Surrogate-model predictions

When ScRh3(110) on HfGe2(010) is calculated with surrogate r2SCAN+rVV10, the work of separation W_sep is 4.7 J/m².

We ran surrogate r2SCAN+rVV10 on Fm-3m ZrN(100) on Pnma SrZnO2(100) (remark: this method failed a lab check: work of separation) and found that its work of separation W_sep is 1.3 J/m².

When P63/mmc Co(0001) on Cmcm SrSn(010) is calculated with surrogate r2SCAN+rVV10, the work of separation W_sep is 1.59 J/m².

When P6422 TaSi2(10-11) on P6/mmm ThNi2(0001) is calculated with surrogate r2SCAN+rVV10, the work of separation W_sep is 4.71 J/m².

When BP(110) on ZnSnSb2(110) is calculated with surrogate r2SCAN+rVV10, the work of separation W_sep is 1.07 J/m².

We ran surrogate r2SCAN+rVV10 on Pd(111) bonded to Zr-terminated 211 MAX-type Zr2SnC(0001) (remark: this method has passed no lab check, and failed one on pairs that react) and found that its work of separation W_sep is 5.25 J/m².

When Al(111) on CaTiO3(100) is calculated with surrogate r2SCAN+rVV10 (remark: this method failed a lab check: work of separation), the work of separation W_sep is 1.13 J/m².

When Fm-3m Co2FeAl(100) on Pmmn Cu3Al(001) is calculated with surrogate r2SCAN+rVV10, the work of separation W_sep is 3.46 J/m².

We ran surrogate r2SCAN+rVV10 on Mo2C(010) on WB2(0001) and found that its work of separation W_sep is 5.59 J/m².

When LaCd(111) on Sr2Ru3O10(100) is calculated with surrogate r2SCAN+rVV10, the work of separation W_sep is 4.18 J/m².

When Ni(111) on AlTi4N3(0001) is calculated with surrogate r2SCAN+rVV10, the work of separation W_sep is 5.55 J/m².

When Fm-3m Rh(111) on Pm-3n V3Si(100) is calculated with surrogate r2SCAN+rVV10, the work of separation W_sep is 5.72 J/m².

We ran surrogate r2SCAN+rVV10 on Cu3Al(100) on SrAu2O4(110) (remark: this method failed a lab check: work of separation) and found that its work of separation W_sep is 3.57 J/m².

We ran surrogate r2SCAN+rVV10 on ZrRh3(100) on ZnFe2O4(100) (remark: this method failed a lab check: work of separation) and found that its work of separation W_sep is 3.01 J/m².

When P-3m1 Nd2O2Se(0001) on R-3c InF3(0001) is calculated with surrogate r2SCAN+rVV10, the work of separation W_sep is 1.05 J/m².

We ran surrogate r2SCAN+rVV10 on A15 W(100) on CoAl2O4(100) (remark: this method failed a lab check: work of separation) and found that its work of separation W_sep is 2.85 J/m².

When Co2Al9(001) on NdTe(100) is calculated with surrogate r2SCAN+rVV10, the work of separation W_sep is 1.68 J/m².

We ran surrogate r2SCAN+rVV10 on Li(110) on CoGe2(110) and found that its work of separation W_sep is 2.15 J/m².

When Co2MnGa(110) on Ag2F(10-10) is calculated with surrogate r2SCAN+rVV10, the work of separation W_sep is 2.19 J/m².

When YPt3(100) on Zn(0001) is calculated with surrogate r2SCAN+rVV10, the work of separation W_sep is 3.32 J/m².

We ran surrogate r2SCAN+rVV10 on Pb(111) bonded to N-terminated ε-Fe2N-type Ta2N(−12−11) (remark: this method has passed no lab check, and failed one on pairs that react) and found that its work of separation W_sep is 1.53 J/m².

When Pd4Se(001) on PdCu3(110) is calculated with surrogate r2SCAN+rVV10, the work of separation W_sep is 3.51 J/m².

When TiN(001) bonded to baryte-type BaSO4(100) is calculated with surrogate r2SCAN+rVV10 (remark: this method failed a lab check: a work of adhesion's change between two substrates), the work of separation W_sep is 0.85 J/m².

We ran surrogate r2SCAN+rVV10 on Tl(0001) bonded to MnP-type PdSi(111) (remark: this method has passed no lab check, and failed one on pairs that react) and found that its work of separation W_sep is 1.38 J/m².

When Fd-3m LaRh2(110) on Pm-3m TiTc(110) is calculated with surrogate r2SCAN+rVV10, the work of separation W_sep is 3.94 J/m².

When RbLuO2(0001) on VFeSb(110) is calculated with surrogate r2SCAN+rVV10, the work of separation W_sep is 0.53 J/m².

We ran surrogate r2SCAN+rVV10 on PtSn(10-10) on In(110) and found that its work of separation W_sep is 1.6 J/m².

We ran surrogate r2SCAN+rVV10 on VTc(111) on TbMg(100) and found that its work of separation W_sep is 3.46 J/m².

We ran surrogate r2SCAN+rVV10 on LaCd(111) on YSe(100) and found that its work of separation W_sep is 1.03 J/m².

When PrH2(111) on AgCuS(001) is calculated with surrogate r2SCAN+rVV10 (remark: this method failed a lab check: work of separation), the work of separation W_sep is 1.85 J/m².

When NbSe3(001) on Y2Ti2O7(110) is calculated with surrogate r2SCAN+rVV10 (remark: this method failed a lab check: work of separation), the work of separation W_sep is 0.81 J/m².

When MgPd(110) on Pd7Se4(010) is calculated with surrogate r2SCAN+rVV10, the work of separation W_sep is 2.27 J/m².